Estimates, from a fitted model

Chapter 3 focuses on Ca0.1Mn0.9O, with an ML-estimated band gap of 4.4 electron-volts.
% Rb3B6ClO10: ML-estimated bandgap = 6.76 eV
Summary
K6Li2IrPb3O12
ML-estimated band gap: 0.91 eV
Here, Zr0.18Ti0.82Se2 has an ML-estimated fundamental band gap of 1.33 eV.
LiTi3O4 has an ML-estimated band gap energy of 0.32 electronvolts at room temperature.
In Mg4In2HgTe4Se4, ML-estimated fundamental gap is 1.94 electron-volts.